These calculated values have been blurred a little, so none is exact.

For a vacancy–Mg defect pair (Va_O–Mg_Cu) in cuprite (cuprous oxide) (remark: Mg_Cu–v_O(0) has rearranged away from the named sites), we find the approximate HSE binding energy (neutral pair from neutral constituents, energy released on pairing) to be about 0.61 eV.
The approximate r²SCAN+rVV10 value of the unrelaxed work of adhesion for the Os(0001)/1L-PbI₂ junction (remark: the sheet didn't stay whole) is 1.26 J/m2.
With approximate HSE, the binding energy (E_F at the VBM, energy released on pairing) for a Si–Si defect pair (Si_C–Si_C) in 4H-silicon carbide is 1.07 eV.
System: migration of the Co interstitial in wurtzite aluminum nitride (charge state 0, unpaired electrons: 1) (remark: The lowest form's or the saddle's largest moves, in the smaller cell and then in HSE06, add up to over 0.8 Å, so HSE06's value is less sure); functional: approximate r²SCAN; migration barrier in the (0 0 1) plane: about 1.2 eV.
With exchange and correlation described by approximate r²SCAN, the change in the band discontinuities (Si₀.₇₅Ge₀.₂₅ minus silicon) for a substitutional Sn impurity (Ge or Si site) at the Si₀.₇₅Ge₀.₂₅-on-Si(001) interface (areal density 0.42 × 10¹⁴ cm⁻²) (remark: the alloy is an ordered stand-in) is 0.0 eV.
The predicted unrelaxed W_sep for a crystalline V gate on a-Al₂O₃ (remark: a learned potential made the glass), using approximate r²SCAN, is about 3.21 J/m2.
Here the relative energy of an interstitial in the bulk of Si₀.₅Ge₀.₅ (main interface site as zero) for F in an interfacial interstitial site of the Si₀.₅Ge₀.₅/Ge(001) heterostructure (areal density 1.55 × 10¹⁴ cm⁻²) (remark: the alloy is an ordered stand-in) is given by approximate HSE as 0.1 eV.
With the approximate HSE06 + SOC functional, the E_seg (bulk → site) for an amorphous Ti₀.₃₃(Si,Ge)0.67 contact on Si₀.₅Ge₀.₅ (sample 3) with the Ge atom at site 3 of layer 1 (coordinated to 2 Ti, 1 Ge and 2 Si) replaced by Al works out to -0.8 eV.
